Estimates from a network trained on simulations for possibly hypothetical materials

Compound	Symmetry	System	Method	Remark	Result
Te solute in Cu at 900 K	-	-	ML-r²SCAN	-	GB segregation free energy -0.91 eV
Mn2Zn5Sn4Rh11	P4/mmm	-	ML-r²SCAN	-	formation energy per atom -0.52 eV/atom
Cd5Se4O	#71	-	ML-HSE06	-	electronic dielectric constant 7.88
Mg2ZrO4	#12	(13-1) face	ML-r²SCAN	-	ionization potential (IP) 6.06 eV
K2AlP2S7	#12	-	ML-HSE06	-	predicted Eg 3.39 eV
CoNiPtSn	#216	-	ML-r²SCAN	-	Drude plasma energy ħΩ_p 5.18 eV
amorphous W74Zr26	-	-	ML-r²SCAN	a learned potential made the glass	energy of formation from the elements 0.35 eV/atom
Zn3MnTe4	#215	(110) face, from the bulk band edges	ML-r2SCAN+rVV10	-	ionization potential (IP) 5.45 eV